Formula  Space group  Theory  Work function [eV]
Y3CdN(100) surface  Pm-3m, cubic  ML-r2SCAN meta-GGA  2.9
Zr5AgBi3(10-10) surface  P63/mcm, hexagonal  ML-r2SCAN meta-GGA  4.0
NbV4Ir5(100) surface  P4/mmm, tetragonal  ML-r2SCAN meta-GGA  4.2
Au2Ti7N6(20-21) surface  P-3m1, trigonal  ML-r2SCAN meta-GGA  3.3